None of the values below was calculated or measured; each is a machine-learned estimate of what the named method would yield. Some random noise has been added.

The value we adopt for the surrogate HSE06 neutral-state binding energy of a complex of Na substituting for Si and a single Ta atom replacing Si at nearest-neighbour separation in SiGe, ordered as zinc blende (the real alloy is random) is 1.1 eV.
The surrogate HSE06 association energy (energy released on pairing, with all species neutral) for Sn substituting for Si directly beside an extra Pt atom between lattice sites in Si (Fd-3m) is 0.13 eV.
This section concerns a defect pair in SiGe, ordered as zinc blende (the real alloy is random) with one Cu atom in an interstitial position next to the O-on-Si substitution (remark: all defects neutral), whose defect-pair binding energy in surrogate HSE06 is about 2.1 eV.
The surrogate HSE06 result for the vacancy-dopant cluster binding energy (amount by which the neutral cluster lies below all its isolated neutral parts) of a single InSb2V defect in silicon is 5.0 eV.
For reference, the surrogate HSE06 neutral binding energy (referenced to the two isolated neutral defects, positive if pairing is favoured) for a pair of adjacent defects in germanium comprising P substituting for Ge and an extra Mo atom between lattice sites is about 0.9 eV.
The surrogate HSE06 number for the binding energy (neutral pair relative to its separate neutral parts, positive if bound) of the 1NN complex of the Cd_Si substitutional defect with a single Ru interstitial in Si (Fd-3m) is 2.2 eV.
Using surrogate HSE06, we find that the pair binding strength (energy by which the neutral pair lies below its separate neutral constituents) for the Cr interstitial and the Cd-on-Ge substitution side by side in SiGe, ordered as zinc blende (the real alloy is random) is about 2.0 eV.
As for one Mn atom in place of a host Ge atom directly beside H substituting for Ge in germanium (remark: all defects neutral), the defect-pair binding energy with surrogate HSE06 comes out at 1.4 eV.
For the pairing energy (isolated neutral defects minus neutral pair, positive if bound) of one Al atom in an interstitial position with the Ni_i defect as its nearest neighbour in SiGe, ordered as zinc blende (the real alloy is random), surrogate HSE06 yields 0.9 eV.
The pair binding energy (neutral charge states, negative if unbound) obtained with surrogate HSE06 for the 1NN complex of Br occupying one Si site with Na occupying one Ge site in SiGe, ordered as zinc blende (the real alloy is random) is 3.2 eV.
We consider Hf at an interstitial site and the C_Ge substitutional defect side by side in Ge (remark: all defects neutral), for which the surrogate HSE06 pairwise binding energy is about 1.01 eV.
Q: What is the surrogate HSE06 trapping energy (energy released when the neutral cluster binds one more neutral interstitial) for one Zr atom in an interstitial position held at a vacancy decorated with one S on adjacent substitutional sites in Ge? A: about 3.6 eV.
What does surrogate HSE06 give for the neutral binding energy (referenced to the two isolated neutral defects, positive if pairing is favoured) of the Br_Si substitutional defect with Ag on the Si sublattice as its nearest neighbour in SiGe (F-43m)? 1.4 eV.
This section concerns the Ni interstitial trapped by the vacancy-dopant cluster SV in Ge (Fd-3m) (remark: all defects neutral), whose binding energy of the added interstitial in surrogate HSE06 is 3.3 eV.
The neutral-state binding energy for a pair of adjacent defects in silicon comprising the Mo-on-Si substitution and Ge occupying one Si site, according to surrogate HSE06, is 0.3 eV.
Entry for a vacancy whose nearest neighbours include three In and one Bi in Si (Fd-3m): surrogate HSE06 total neutral-cluster binding energy = about 6.5 eV.
If surrogate HSE06 is used for the Zr interstitial bound to the Sn3V cluster in Si (Fd-3m), the resulting sequential binding energy (energy with which the preformed neutral cluster holds one further neutral interstitial) is about 1.6 eV.
